SrAgAs in I41md, #109 by ML-r2SCAN+SOC => VB spin splitting 8.36 meV
RbRa15ScPd3Se16 in I4/mmm, #139 by ML-r2SCAN+SOC => VB spin splitting 0.00 meV
Mg6Si2NF in Fm-3m by ML-r2SCAN+SOC => VB spin splitting 0.00 meV
ordered Sr0.5Ca0.5Se0.6S0.4 in P1, #1 by ML-r2SCAN+SOC => VB spin splitting 0.00 meV
Mn3Ge2Bi3SbW2O22 in P-1, #2 by ML-r2SCAN+SOC => VB spin splitting 0.00 meV
CaLa4Al4TiO15 in Cmmm, #65 by ML-r2SCAN+SOC => VB spin splitting 0.00 meV
KCaP3O9 in Pnma, #62 by ML-r2SCAN+SOC => VB spin splitting 0.00 meV
Ac2MgH8 in Immm, #71 by ML-r2SCAN+SOC => VB spin splitting 0.00 meV
Ba2CaSe3 in P-3m1, #164 by ML-r2SCAN+SOC => VB spin splitting 0.00 meV
Tl(SeO4)Br in P-4m2 by ML-r2SCAN+SOC => VB spin splitting 0.25 meV
Sr2AlSe3I in P4/nmm, #129 by ML-r2SCAN+SOC => VB spin splitting 0.00 meV
BaAgP in P-6m2 by ML-r2SCAN+SOC => VB spin splitting 0.00 meV
(NH4)2SO4 in Pna21, #33 by ML-r2SCAN+SOC => VB spin splitting 0.02 meV
La3BiO6 in R-3, #148 by ML-r2SCAN+SOC => VB spin splitting 0.00 meV
C6H18MgN4O12Se2 in P-1, #2 by ML-r2SCAN+SOC => VB spin splitting 0.00 meV
IrI2Cl in C2/m, #12 by ML-r2SCAN+SOC => VB spin splitting 0.00 meV
Ba2O3 in C2, #5 by ML-r2SCAN+SOC => VB spin splitting 3.35 meV
PbVO2(PO4) in P21/c, #14 by ML-r2SCAN+SOC => VB spin splitting 0.00 meV
Ba2Ca2AsSbSe in I4mm, #107 by ML-r2SCAN+SOC => VB spin splitting 0.00 meV
V2Cu3Au3Se8 in Pmm2 by ML-r2SCAN+SOC => VB spin splitting 1.30 meV
KAgCdS2 in P2/c, #13 by ML-r2SCAN+SOC => VB spin splitting 0.00 meV
NaSrHf2F11 in P1, #1 by ML-r2SCAN+SOC => VB spin splitting 1.78 meV
Al2VZn4Te8 in P-3m1, #164 by ML-r2SCAN+SOC => VB spin splitting 0.00 meV
N16H8F6Cl2 in P21/c, #14 by ML-r2SCAN+SOC => VB spin splitting 0.00 meV